Properties predicted by machine learning:

Ga2ZnSiAs4 (I-42m)
functional: ML-HSE06+D3
energy of formation: -0.3 eV per atom

Al4Cu4La3 (I-43m)
functional: ML-r2SCAN
energy of formation: -0.3 eV per atom